Output of a DFT surrogate for real and hypothetical materials.

monolayer ZrS2 on an In(101) electrode was studied in ML-r²SCAN+rVV10 with HSE06 band edges (remark: this method failed a lab check), where its barrier height ΦBn equals 0.28 eV.
Within ML-r²SCAN, In2CuPd (P63/mmc) is found to have an unscreened plasma frequency of 6.94 eV.
Within ML-HSE, V2ThSrO8 (I-4m2) is found to have an electronic contribution to the dielectric constant of 3.62.
Fe4V2TiP2Se12 (P21) was studied in ML-r²SCAN, where its incompressibility equals 62 GPa.